Machine-learning estimates, not calculations

{"formula": "Cu2HgSiTe4 (001) (I-42m)/LaAsTe (101) (Pnma) stack", "xc": "ML-estimated r2SCAN+rVV10", "interface separation energy [J/m2]": 0.54}
{"formula": "Po (100) (Pm-3m)/HoTl (110) (Pm-3m) stack", "xc": "ML-estimated r2SCAN+rVV10", "interface separation energy [J/m2]": 1.49}
{"formula": "SrNbO3 (010) (Pnma)/TbMg (100) (Pm-3m) stack", "xc": "ML-estimated r2SCAN+rVV10", "interface separation energy [J/m2]": 2.53}
{"formula": "PtGe (001) (Pnma)/Cr5B3 (101) (I4/mcm) stack", "xc": "ML-estimated r2SCAN+rVV10", "interface separation energy [J/m2]": 3.72}
{"formula": "Ti (10-10) (P63/mmc)/BaTe2 (100) (I4/mcm) stack", "xc": "ML-estimated r2SCAN+rVV10", "remark": "this method failed a lab check: work of separation", "interface separation energy [J/m2]": 2.38}
{"formula": "HfSi (210) (Pnma)/PdCoO2 (0001) (R-3m) stack", "xc": "ML-estimated r2SCAN+rVV10", "interface separation energy [J/m2]": 4.95}
{"formula": "Sr (0001) (P63/mmc)/Ga2O3 (0001) (R-3c) stack", "xc": "ML-estimated r2SCAN+rVV10", "remark": "this method failed a lab check: work of separation", "interface separation energy [J/m2]": 2.52}
{"formula": "Pt (111)/PtSi (111)", "xc": "ML-estimated r2SCAN+rVV10", "remark": "this method has passed no lab check, and failed one on pairs that react", "work of interfacial separation per unit area [J/m2]": 3.65}
{"formula": "ZnO2H2 (010) (P212121)/Ga2O3 (0001) (R-3c) stack", "xc": "ML-estimated r2SCAN+rVV10", "interface separation energy [J/m2]": 1.62}
{"formula": "ZnAl2S4 (110) (Fd-3m)/SrF2 (110) (Fm-3m) stack", "xc": "ML-estimated r2SCAN+rVV10", "interface separation energy [J/m2]": 0.82}
{"formula": "V3S (101) (I-42m)/Na3Sb (10-10) (P63/mmc) stack", "xc": "ML-estimated r2SCAN+rVV10", "remark": "this method failed a lab check: work of separation", "interface separation energy [J/m2]": 1.13}
{"formula": "Fm-3m NiSi2(111) on Imm2 Cu2SnTe3(101)", "xc": "ML-estimated r2SCAN+rVV10", "interface separation energy [J/m2]": 1.22}